Note: every value here is a machine-learned estimate of the named method's result; none was calculated or measured. Some random noise has been added.

In the case of an extra chlorine atom between lattice sites at the SiGe(110) face beneath a layer of Ca (remark: an idealized interface), the interface segregation energy (lowest-energy interface site minus semiconductor bulk site) from estimated DFT-r2SCAN is -6.4 eV.
Density functional theory with estimated DFT-r2SCAN puts the segregation energy (final minus initial energy as the dopant leaves the semiconductor interior for the best interface site) for the S_i defect at the plane of contact between VN (rock salt) and Si(110) (remark: an idealized interface) at -2.1 eV.
Applied to substitutional tellurium at the buried interface of CoSi-covered SiGe(100) (remark: an idealized interface), estimated DFT-r2SCAN gives the interface segregation energy as about -1.7 eV.
For reference, the estimated DFT-r2SCAN segregation energy per atom (most stable interface position minus a position inside the semiconductor) for the zinc interstitial where ZrSi2 meets Si(110) (remark: an idealized interface) is -2.50 eV.
We report the estimated DFT-r2SCAN dopant segregation energy (positive if the dopant prefers the semiconductor interior to every interface site) for the Zr_i defect located at the SiGe(110)/TiAl boundary (remark: an idealized interface) as -3.2 eV.
Note that the estimated DFT-r2SCAN solute segregation energy (energy with the dopant at its preferred interface site less that with it in the semiconductor) for the Na_i defect at the interface of SiGe(100) with an overlayer of TiN (remark: an idealized interface) is about -1.8 eV.
Here the best-site segregation energy for an extra chromium atom between lattice sites at the boundary between SiGe(100) and a film of ReSi (remark: an idealized interface) is given by estimated DFT-r2SCAN as -1.8 eV.
Result for an extra fluorine atom between lattice sites located at the SiGe(110)/Zr2Si boundary (remark: an idealized interface), estimated DFT-r2SCAN level, segregation energy (negative when the best interface site is more stable than a site inside the semiconductor): -2.0 eV.
